Approximate values from a learned model for real and hypothetical materials (not calculations).

| compound | symmetry | case | theory | ionisation energy [eV] |
|---|---|---|---|---|
| SiSe$_{2}$O$_{8}$(010) surface | C2/m | from the bulk band edges | ML-r2SCAN+rVV10 | 9.58 |